ML-r²SCAN+rVV10 gives Ba<sub>3</sub>La<sub>4</sub>Zr<sub>9</sub>Te<sub>8</sub>Se<sub>15</sub> [C2/m] a plasma frequency of 2.04 eV.
ML-DFT (r2SCAN) gives amorphous Al56Ba44 oxide (remark: a learned potential made the glass) a static dielectric constant of 11.8.
ML-r²SCAN+rVV10 predicts that 1L-SnO contacted by Ir(111) has a unrelaxed work of separation of 2.23 J/m².
an ML model of the study of adsorption in HSE06+D4 (starting from r²SCAN's structures) gives the (001) ScTaO<sub>4</sub> surface [Pbcn] an adsorption energy of H by HSE06+D4 of 0.88 eV.